Estimates for ideal, clean interfaces

Crystal & Theory & Remark & Work of separation [J/m²] \\
\hline
P4/mmm TaRu (110)/I4$_1$/a SrZnF$_4$ (101) interface & ML-predicted r2SCAN+rVV10 & this method failed a lab check: work of separation & 2.18 \\
P$\bar{3}$m1 Co$_2$AlSi$_2$ (0001)/R$\bar{3}$m PdCoO$_2$ (01$\bar{1}$2) interface & ML-predicted r2SCAN+rVV10 & - & 2.25 \\
Fd$\bar{3}$m Si (110)/Pnma LaGaO$_3$ (100) interface & ML-predicted r2SCAN+rVV10 & - & 2.02 \\
Pm$\bar{3}$m AuZn (100)/I4/mcm CoSn$_2$ (100) interface & ML-predicted r2SCAN+rVV10 & - & 1.98 \\
C2/m NbTe2(20-1) on P63/m Ti3Se4(10-10) & ML-predicted r2SCAN+rVV10 & - & 1.12 \\
SiO$_2$ (101) (α-cristobalite type)–RuAl (110) interface & ML-predicted r2SCAN+rVV10 & this method failed a lab check: a work of adhesion's change between two substrates & 0.38 \\
Fm$\bar{3}$m Pt (110)/Fdd2 Au$_2$O$_3$ (110) interface & ML-predicted r2SCAN+rVV10 & this method failed a lab check: work of separation & 3.33 \\
Pm$\bar{3}$m ScAl$_3$ (100)/Fm$\bar{3}$m LiH (100) interface & ML-predicted r2SCAN+rVV10 & this method failed a lab check: work of separation & 0.61 \\
P6$_3$/mmc Re (10$\bar{1}$0)/I$\bar{4}$m2 KGa$_3$ (112) interface & ML-predicted r2SCAN+rVV10 & this method failed a lab check: work of separation & 2.82 \\
Fdd2 Ba$_3$P$_4$ (110)/Pnma BiCuS$_2$ (001) interface & ML-predicted r2SCAN+rVV10 & - & 0.92 \\
C2/c SrGa4O7(100) on P63/mmc MoS2(0001) & ML-predicted r2SCAN+rVV10 & - & 0.34 \\
HfO$_2$ (101) (tetragonal zirconia type)–Tl (0001) interface & ML-predicted r2SCAN+rVV10 & this method failed a lab check: a work of adhesion's change between two substrates & 0.52 \\